Estimated by a model fitted to DFT

[ML-estimated r²SCAN+rVV10] TaTe₄ (100)/ScRh₃ (111) stack: work of separation = 1.88 J m⁻²
[ML-estimated r²SCAN+rVV10] CoSi₂ (110)/Dy₂O₃ (110) stack (remark: this method failed a lab check: work of separation): work of separation = 1.71 J m⁻²
[ML-estimated r²SCAN+rVV10] Nb₃B₄ (101)/CoAl (100) stack: work of separation = 5.89 J m⁻²
[ML-estimated r²SCAN+rVV10] Bi (011̄2)/ScB₂ (101̄1) stack: work of separation = 1.64 J m⁻²
[ML-estimated r²SCAN+rVV10] Pm-3m MgAg(111) on Fd-3m LuIr2(111): work of separation = 2.88 J m⁻²
[ML-estimated r²SCAN+rVV10] ZrN (100)/ZnSb₂O₆ (100) stack (remark: this method failed a lab check: work of separation): work of separation = 3.06 J m⁻²
[ML-estimated r²SCAN+rVV10] NbB₂ (0001)/Hf₅Al₃N (101̄0) stack: work of separation = 4.44 J m⁻²
[ML-estimated r²SCAN+rVV10] IrO₂ (100)/Ti₃AlN (100) stack: work of separation = 4.73 J m⁻²
[ML-estimated r²SCAN+rVV10] Fd-3m LaPt2(111) on Fm-3m Co2FeAl(110): work of separation = 2.83 J m⁻²
[ML-estimated r²SCAN+rVV10] P4/mmm PdHg(101) on Pna21 CdP2(010) (remark: this method failed a lab check: work of separation): work of separation = 0.91 J m⁻²
[ML-estimated r²SCAN+rVV10] Be (0001) on YB₆ (111) (remark: this method has passed no lab check, and failed one on pairs that react): work of separation = 2.44 J m⁻²
[ML-estimated r²SCAN+rVV10] ZnV₂O₆ (201)/tetragonal PbTiO₃ (210) stack: work of separation = 1.53 J m⁻²
[ML-estimated r²SCAN+rVV10] Pd₃B (001)/HfB₂ (0001) stack: work of separation = 4.77 J m⁻²
[ML-estimated r²SCAN+rVV10] MoSi₂ (001)/β-W (100) stack: work of separation = 5.05 J m⁻²
[ML-estimated r²SCAN+rVV10] Sn (100) on SrSnO₃ (001) (remark: this method failed a lab check: a work of adhesion's change between two substrates): work of separation = 1.17 J m⁻²
[ML-estimated r²SCAN+rVV10] VB (010)/BaNb₄O₆ (001) stack: work of separation = 4.6 J m⁻²